# A fitted model's guesses (not simulated directly)

| Compound | Symmetry | Theory | low-frequency dielectric constant |
|---|---|---|---|
| ThTiO4 | I41/a | ML-HSE06 | 23 |
| MgPb(SeO4)3 | R3c | ML-r2SCAN | 7 |
| BaAgHgGeSe4 | C2 | ML-r2SCAN and r2SCAN+rVV10 | 15 |
| YSb2O4Cl | I-43d | ML-r2SCAN | 23 |
| AgC6N2H4SCl | Ima2 | ML-r2SCAN and r2SCAN+rVV10 | 5.6 |
| wurtzite-derived PMg2N3 | - | ML-r2SCAN | 9 |
| CsSnPbNO7 | C2/m | ML-r2SCAN | 8 |
| LaBiPbO6 | C2 | ML-r2SCAN | 16 |
| Ba2Sr3Ge2P6 | I4/m | ML-r2SCAN and r2SCAN+rVV10 | 18 |
| Ga3TeSe6 | Cm | ML-r2SCAN and PBEsol+U | 20 |
| ZnSb2Se4 | P42/mbc | ML-HSE06 | 21 |
| ordered CdTe0.5S0.5 | P-4m2 | ML-r2SCAN and r2SCAN+rVV10 | 10 |